compound & space group & theory & remark & result \\
\hline
CsTi3Nb4P8 & P4/mmm & ML-DFT (r2SCAN) & - & estimated band gap 0.00 eV \\
SnF4 in bilayer form & - & ML-r2SCAN+rVV10 & this method failed a lab check & W_sep 0.472 J/m² \\
β-Al2O3/β-Al0.75In0.25GaO3 (substrate: β-Al1.5In0.5O3(001)) & - & an ML model of a dielectric-dependent hybrid + spin-orbit coupling & this method failed a lab check & Ev(β-Al2O3) - Ev(β-Al0.75In0.25GaO3) -0.30 eV \\
orthorhombic intermetallic ZrNiIr8Au3 (010) & Pmn2_1 & ML-DFT (r2SCAN) & - & E_vac − EF 4.93 eV \\